# Estimates from a network trained on simulations

Calculations on P-3m1 MgBr2(0001) on Fdd2 Au2O3(010) with ML-r2SCAN+rVV10 with HSE06 band edges yield a valence offset (film less substrate) of -1.4 eV.

Calculations on Br3 Ca2 Cl5 Mg1 Ti1 [P-1] with ML-r2SCAN+rVV10 yield an electron effective mass of 10 m_e.

With ML-r2SCAN+rVV10, we obtain for Ca9 Se20 Sn4 Sr3 [Pnma] a formation energy of -1.7 eV/atom.

Calculations on C15H15N5O3Cu [P-1] with ML-r2SCAN+rVV10 yield a formation energy of -0.1 eV/atom.

Calculations on the (20-1) B1 N3 Ti4 surface [C2/m] with ML-r2SCAN meta-GGA yield a work function of 3.4 eV.

Calculations on the Os(10-10)/MoSi2N4 monolayer junction with ML-r2SCAN+rVV10 yield a unrelaxed work of separation of 0.5 J/m².

Calculations on a dilute Fe impurity in body-centered tetragonal In with ML-r2SCAN meta-GGA yield a heat of solution from its element of 1.4 eV.

Calculations on a dilute Mo impurity in alpha-Al with ML-r2SCAN meta-GGA yield a heat of solution from its element of -0.9 eV.

Calculations on Be5Ge2Si3N10 [P63mc] with ML-r2SCAN meta-GGA yield a shear modulus of 171 GPa.

Calculations on Ca2 F6 Sr1 [Pnnm] with ML-r2SCAN meta-GGA yield a formation energy of -3.9 eV/atom.

With ML-r2SCAN meta-GGA, we obtain for Al2 Au4 Cr1 Cu1 Fe4 [P2_1/m] a predicted band gap of 0.0 eV.

With ML-r2SCAN with hybrid band edges, we obtain for Ga0.8Si0.2O1.16N0.29 deposited on 4H-SiC (remark: a learned potential made the glass; this method failed a lab check) an electron barrier of -0.6 eV.

With ML-r2SCAN meta-GGA, we obtain for a film of TaPt3 on AlN(10-10) an interface energy of 2.3 J/m².

Calculations on Be3 Cd1 Hg1 Se5 [C222_1] (300 K) with ML-r2SCAN meta-GGA yield an isotopically pure lattice thermal conductivity of 2.8 W/(m K).

With ML-r2SCAN on a learned potential's paths, we obtain for Cu migration by the interstitial mechanism in ErCu2In2 [I4/mmm] (path: the easiest) a migration barrier of 0.3 eV.

Calculations on Cd4BeS5 [I-4] with ML-r2SCAN meta-GGA yield a mean linear thermal expansion at 300 K of 6 ppm/K.

With ML-r2SCAN meta-GGA, we obtain for La3Ta4Zn6P8 [I23] a bulk modulus of 112 GPa.

With ML-r2SCAN meta-GGA, we obtain for the (01-15) Cs1 Sb1 Si8 surface [R3m] an ionization potential of 3.9 eV.

With ML-r2SCAN+rVV10, we obtain for the (131) surface of C14H14N2O [P-1] an ionization potential of 5.3 eV.

Calculations on the (11-1) surface of CsSb3S5 [P21/c] with ML-r2SCAN+rVV10 yield an ionization potential of 4.9 eV.

Calculations on the (210) L12 PdCo3 surface with ML-r2SCAN+rVV10 yield a work function of 4.7 eV.

Calculations on Ge12 Mg1 Zn6 [R-3] with ML-r2SCAN meta-GGA yield a plasma frequency of 2.3 eV.

Calculations on a film of TiGa3 on N-terminated diamond(111) with ML-r2SCAN with HSE06 band edges (remark: this method failed a lab check) yield an electron barrier of 0.9 eV.

With ML-r2SCAN meta-GGA, we obtain for cobalt-zirconium-boron metallic glass (81 at.% Co, 11 at.% Zr and 8 at.% B) (remark: a learned potential made the glass) a density of 8.3 g/cm³.